# Machine-learning estimates (not simulated directly)

[ML-r2SCAN] CaTi2O5 in Pbam: low-frequency dielectric constant = 31.8
[ML-r²SCAN+U, with HSE06's ε∞] PbMnO3 in R-3: low-frequency dielectric constant = 19.0
[ML-r²SCANh] Sr2Si3O8 in C2/m: low-frequency dielectric constant = 10.5
[ML-r²SCAN and HSE06] SrEr2ZnS5 in P21/c: low-frequency dielectric constant = 15.5
[ML-r²SCAN and r²SCAN+rVV10] Al2TeSe2 in P-3m1: low-frequency dielectric constant = 9.1
[ML-r²SCANh] CsZnPuTe3 in Cmcm: low-frequency dielectric constant = 11.4
[ML-r2SCAN] AmSc(BiO3)2 in P21: low-frequency dielectric constant = 33.1
[ML-r²SCAN and r²SCAN+rVV10] Fr2AgH4 in P42/mnm: low-frequency dielectric constant = 7.3
[ML-r²SCAN and r²SCAN+rVV10] AgInTeSe in Cc: low-frequency dielectric constant = 11.9
[ML-PBEsol+U] ZrRuO4 in I41md: low-frequency dielectric constant = 43.8
[ML-r2SCAN] Ca3Ga3TaGe2O14 in P321: low-frequency dielectric constant = 24.6
[ML-HSE06+D3] BaBiO2Br in Pnma: low-frequency dielectric constant = 14.0
[ML-r2SCAN] Li3Mg2Al6Ga2P4N17 in I-4: low-frequency dielectric constant = 8.8
[ML-r2SCAN] Pr3GaO6 in P1: low-frequency dielectric constant = 15.1
[ML-r2SCAN] YScGeN4 in I-42d: low-frequency dielectric constant = 23.6
[ML-r²SCAN and r²SCAN+rVV10] PbGeS2 in Pmc21: low-frequency dielectric constant = 32.4
[ML-r²SCAN and r²SCAN+rVV10] Hg3BeTe4 in P-43m: low-frequency dielectric constant = 18.8
[ML-r2SCAN] Zn3Al2Te6 in R3: low-frequency dielectric constant = 10.0
[ML-r²SCANh] ZnInGaS4 in I-4: low-frequency dielectric constant = 8.4
[ML-r²SCANh] VTaO5 in Cc: low-frequency dielectric constant = 28.7
[ML-r²SCAN and r²SCAN+rVV10] HfSi3S8 in P21: low-frequency dielectric constant = 7.6
[ML-r2SCAN] SrCa10Al4Ir3O23 in P3: low-frequency dielectric constant = 16.3
[ML-r²SCAN0] TlSnHF6 in P1: low-frequency dielectric constant = 8.6
[ML-r2SCAN] CuGaO2 in R-3m: low-frequency dielectric constant = 9.9
[ML-r²SCAN and r²SCAN+rVV10] K2CuAsBr6 in Fm-3m: low-frequency dielectric constant = 18.5
[ML-r²SCAN+U and HSE06] SrMn3(CO3)4 in R32: low-frequency dielectric constant = 10.4
[ML-r²SCAN and HSE06] Na2ScF5 in P-1: low-frequency dielectric constant = 6.8
[ML-r²SCAN+U, with HSE06's ε∞] SrGdCrO4 in I4mm: low-frequency dielectric constant = 21.5
[ML-r²SCAN and PBEsol+U] MgCd8TeS8 in P-1: low-frequency dielectric constant = 9.7
[ML-r2SCAN] Dy5Mo(BO3)6 in P-1: low-frequency dielectric constant = 10.7
[ML-r2SCAN] SrZnIn2GeP7 in Pbcm: low-frequency dielectric constant = 15.4
[ML-r²SCAN and HSE06] Y4Cu7O16 in P-1: low-frequency dielectric constant = 13.5